Output of a DFT surrogate for real and hypothetical materials.

When crystalline Ti3YN4 on a-Al2O3 is calculated with ML-r²SCAN (remark: a learned potential made the glass), the unrelaxed work of adhesion is 1.48 J m-2.
When BeSi3 on amorphous ZrO2 is calculated with ML-r²SCAN (remark: a learned potential made the glass), the unrelaxed work of adhesion is 2.58 J m-2.
When AlBa on a-SiO2 is calculated with ML-r²SCAN (remark: a learned potential made the glass), the unrelaxed work of adhesion is 2.11 J m-2.
We ran ML-r²SCAN on FeZn on amorphous Al2O3 (remark: a learned potential made the glass) and found that its unrelaxed work of adhesion is 0.83 J m-2.
When Ta3Ba on amorphous Al2O3 with 2 O/nm² between them is calculated with ML-r²SCAN (remark: a learned potential made the glass), the unrelaxed work of adhesion is 2.07 J m-2.
When crystalline Au3V on a-HfSiO4 is calculated with ML-r²SCAN (remark: a learned potential made the glass), the unrelaxed work of adhesion is 0.83 J m-2.
We ran ML-r²SCAN on W3Rh on a-HfO2 (remark: a learned potential made the glass) and found that its unrelaxed work of adhesion is 2.73 J m-2.
When In3Zn on a-ZrO2 is calculated with ML-r²SCAN (remark: a learned potential made the glass), the unrelaxed work of adhesion is 0.49 J m-2.
When crystalline OsZrN2 on amorphous Al2O3 is calculated with ML-r²SCAN (remark: a learned potential made the glass), the unrelaxed work of adhesion is 1.48 J m-2.
When Cr3Ta on amorphous Al2O3 is calculated with ML-r²SCAN (remark: a learned potential made the glass), the unrelaxed work of adhesion is 2.71 J m-2.
We ran ML-r²SCAN on Lu3Ru on a-SiO2 (remark: a learned potential made the glass) and found that its unrelaxed work of adhesion is 2.78 J m-2.
When CoMg on a-HfO2, with 4.5 O/nm² at the interface is calculated with ML-r²SCAN (remark: a learned potential made the glass), the unrelaxed work of adhesion is 3.33 J m-2.